## Y3Ni4Ga2Si2 [Immm, orthorhombic]
ML-r2SCAN, quasi-harmonic to first order results
direction-averaged linear expansion coefficient α_L(300 K) computed with the r2SCAN functional: 11.6 10⁻⁶/K